A machine-learned model estimated all of the following values to approximate the stated functional; they are not calculations or measurements. Some random noise has been added.

Based on surrogate r2SCAN, the segregation energy (best interface site versus semiconductor bulk, negative values favour pile-up) for an interstitial Li atom at the interface of germanium (110) with an overlayer of trivanadium silicide (remark: an idealized interface) is estimated at -1.27 eV.
If surrogate r2SCAN is used for a substitutional Bi atom at an interface site in the Pt5Ga3/silicon (001) stack (remark: an idealized interface), the resulting segregation energy (dopant energy at the best interface site minus that inside the semiconductor) is about -1.2 eV.
In this work, the segregation energy (negative when the best interface site is more stable than a site inside the semiconductor) for a single Pd interstitial located at the SiGe (001)/a-ScTaO4 boundary (remark: an idealized interface; a learned potential made the glass) at the surrogate r2SCAN level is -1.9 eV.
This section concerns an interstitial Ni atom at the interface between Sr5Ge3 and silicon (110) (remark: an idealized interface), whose segregation energy per dopant atom in surrogate r2SCAN is about -1.26 eV.
Question: For interstitial vanadium at an interface site in the a-Al0.6Si0.4O1.7/silicon (001) stack (remark: an idealized interface; a learned potential made the glass), what is the dopant segregation energy (best interface site relative to the semiconductor interior, negative if the interface is preferred) in surrogate r2SCAN? Answer: about 0.2 eV.
For the a-SiO2/SiGe3 (001) heterointerface hosting S at an interstitial site (remark: an idealized interface; a learned potential made the glass), surrogate r2SCAN gives the interfacial segregation energy (energy at the preferred interface site, taking the semiconductor interior as zero) as -2.84 eV.
Question: For Al at a site normally held by Ge at the buried interface of titanium digermanide-covered germanium (111) (remark: an idealized interface), what is the segregation energy (best interface site versus semiconductor bulk, negative values favour pile-up) in surrogate r2SCAN? Answer: about -0.78 eV.
As for Sc at an interstitial site in the interfacial region of Hf5Ge3/silicon (111) (remark: an idealized interface), the best-site segregation energy with surrogate r2SCAN comes out at -3.30 eV.
Using surrogate r2SCAN, we find that the segregation energy (negative when the best interface site is more stable than a site inside the semiconductor) for the Pt interstitial at the SiGe (110) face beneath a layer of thulium (hcp) (remark: an idealized interface) is about -2.92 eV.
Note on an extra Ti atom between lattice sites placed at the lead (fcc)-on-germanium (001) interface (remark: an idealized interface): minimum segregation energy (interface minus semiconductor interior, at the most favourable site) with surrogate r2SCAN is -1.5 eV.
Method: surrogate r2SCAN; property: bulk-to-interface transfer energy (dopant energy at the best interface site minus that in the semiconductor); structure: an interstitial Fe atom where tantalum disilicide (CrSi2 type) meets germanium (111) (remark: an idealized interface); value: about -3.44 eV.
